Machine-learning estimates, not calculations

ML-predicted r²SCAN+rVV10 predicts that a film of rhombohedral PrAlO₃(011̄2) on cubic SrO(100) has a W_sep of 1.32 J/m².
ML-predicted r²SCAN+rVV10 predicts that a film of C15 YPt₂(110) on fcc Cu(111) has a W_sep of 3.15 J/m².
ML-predicted r²SCAN+rVV10 gives a film of rhombohedral Ti₅Al₂C₃(0001) on rhombohedral LaCuO₃(112̄0) a W_sep of 7.27 J/m².
ML-predicted r²SCAN+rVV10 predicts that a film of Cu3Au-type PaIr₃(111) on rhombohedral B₁₃C₂(0001) has a W_sep of 5.38 J/m².
ML-predicted r²SCAN+rVV10 predicts that a film of L21 Co₂FeAl(110) on half-Heusler ThNiSn(110) (remark: this method failed a lab check: work of separation) has a W_sep of 3 J/m².
ML-predicted r²SCAN+rVV10 gives a film of tetragonal MnIr(112) on orthorhombic YF₃(010) (remark: this method failed a lab check: work of separation) a W_sep of 0.6 J/m².
ML-predicted r²SCAN+rVV10 gives Fm-3m YPo(100) on I4/mcm Mo5Ge3(100) a W_sep of 1.8 J/m².
ML-predicted r²SCAN+rVV10 predicts that Pmmn CuTe(001) on I4/mmm Hf3Te2(001) has a W_sep of 0.32 J/m².
ML-predicted r²SCAN+rVV10 predicts that a film of tetragonal TiAl(101) on CaCu5-type YCo₅(101̄0) has a W_sep of 4.67 J/m².
ML-predicted r²SCAN+rVV10 predicts that a film of orthorhombic Nb₅B₆(010) on rutile IrO₂(110) has a W_sep of 5.18 J/m².
ML-predicted r²SCAN+rVV10 gives F-43m TaRuSb(110) on Pm-3m CsBr(110) a W_sep of 0.82 J/m².
ML-predicted r²SCAN+rVV10 predicts that Ce(111) in contact with ReB₂(101̄0) (remark: this method has passed no lab check, and failed one on pairs that react) has a W_sep of 4.17 J/m².
ML-predicted r²SCAN+rVV10 predicts that a film of hexagonal Ti₂GaC(0001) on rutile IrO₂(101) has a W_sep of 6.45 J/m².
ML-predicted r²SCAN+rVV10 predicts that a film of hexagonal Ru(101̄0) on tetragonal VNi₃(001) has a W_sep of 5.76 J/m².
ML-predicted r²SCAN+rVV10 gives a film of WC-type MoP(101̄0) on orthorhombic SrNbO₃(010) a W_sep of 2.07 J/m².
ML-predicted r²SCAN+rVV10 predicts that a film of trigonal Ta₂C(011̄1) on cubic Rb₂Se(110) (remark: this method failed a lab check: work of separation) has a W_sep of 1.07 J/m².